Estimates for ideal, clean interfaces

With ML-predicted r2SCAN+rVV10, we obtain for Cmcm BaCu4S3(010) on Fm-3m BaO(100) a work of separation of 0.75 J/m².

With ML-predicted r2SCAN+rVV10, we obtain for α-Ti3SiC2(0001) deposited on hexagonal Hf(10-10) a work of separation of 4.67 J/m².

Calculations on Cd(0001) on Li2CO3(001) (zabuyelite structure) with ML-predicted r2SCAN+rVV10 (remark: this method failed a lab check: a work of adhesion's change between two substrates) yield a work of separation of 0.37 J/m².

With ML-predicted r2SCAN+rVV10, we obtain for fcc Ag(111) deposited on C40 TaGe2(0001) a work of separation of 2.23 J/m².

Calculations on orthorhombic PtGe2(110) deposited on rhombohedral RbDyO2(0001) with ML-predicted r2SCAN+rVV10 (remark: this method failed a lab check: work of separation) yield a work of separation of 0.41 J/m².

Calculations on Al(111) on top of WO3(010) with ML-predicted r2SCAN+rVV10 (remark: this method failed a lab check: a work of adhesion's change between two substrates) yield a work of separation of 1.63 J/m².

With ML-predicted r2SCAN+rVV10, we obtain for rhombohedral ZnGeO3(0001) deposited on hexagonal Li3P(0001) a work of separation of 1.68 J/m².

With ML-predicted r2SCAN+rVV10, we obtain for cubic RuAl(100) deposited on cubic Co2MnSi(111) a work of separation of 5.34 J/m².

With ML-predicted r2SCAN+rVV10, we obtain for tetragonal HfH2(101) deposited on tetragonal InPS4(100) (remark: this method failed a lab check: work of separation) a work of separation of 1.05 J/m².

Calculations on cubic YP(100) deposited on bcc Ta(110) with ML-predicted r2SCAN+rVV10 yield a work of separation of 2.71 J/m².

Calculations on V(110) on Si-ended CoSi(111) (FeSi structure) with ML-predicted r2SCAN+rVV10 (remark: this method has passed no lab check, and failed one on pairs that react) yield a work of separation of 4.88 J/m².

With ML-predicted r2SCAN+rVV10, we obtain for B2 TbMg(100) deposited on rock-salt NaH(100) (remark: this method failed a lab check: work of separation) a work of separation of 0.85 J/m².